Surrogate-model predictions

{"compound": "F-43m ZnS(110) on F-43m NdPdBi(110)", "method": "ML-estimated r²SCAN+rVV10", "work of separation [J/m²]": 0.92}
{"compound": "AlB2-type yttrium disilicide (10-11)/TiTc(111) stack", "method": "ML-estimated r²SCAN+rVV10", "work of separation [J/m²]": 4.39}
{"compound": "hexagonal niobium nitride (10-11)/cubic lanthanum(100) stack", "method": "ML-estimated r²SCAN+rVV10", "work of separation [J/m²]": 2.92}
{"compound": "Ag3Sn(100)/molybdenum(110) stack", "method": "ML-estimated r²SCAN+rVV10", "work of separation [J/m²]": 3.19}
{"compound": "TmIn3(110)/magnesium silicide (110) stack", "method": "ML-estimated r²SCAN+rVV10", "remark": "this method failed a lab check: work of separation", "work of separation [J/m²]": 1.7}
{"compound": "Pm-3m HoHg(110) on Pmmn CuTe(001)", "method": "ML-estimated r²SCAN+rVV10", "work of separation [J/m²]": 1.41}
{"compound": "erbium(0001)/hexagonal gallium nitride (0001)A stack", "method": "ML-estimated r²SCAN+rVV10", "remark": "this method failed a lab check: work of separation", "work of separation [J/m²]": 4.12}
{"compound": "Pd20Te7(01-12)/beryllium(10-11) stack", "method": "ML-estimated r²SCAN+rVV10", "work of separation [J/m²]": 2.87}
{"compound": "iridium(110)/Zr5Si3(0001) stack", "method": "ML-estimated r²SCAN+rVV10", "work of separation [J/m²]": 6.21}
{"compound": "P63/mmc Mg(10-11) on Fd-3m ZnAl2O4(110)", "method": "ML-estimated r²SCAN+rVV10", "remark": "this method failed a lab check: work of separation", "work of separation [J/m²]": 1.57}
{"compound": "zirconium diboride (0001)/molybdenum trioxide (100) stack", "method": "ML-estimated r²SCAN+rVV10", "remark": "this method failed a lab check: work of separation", "work of separation [J/m²]": 4.41}
{"compound": "CoGa(111)/nickel nitride (0001) stack", "method": "ML-estimated r²SCAN+rVV10", "work of separation [J/m²]": 4}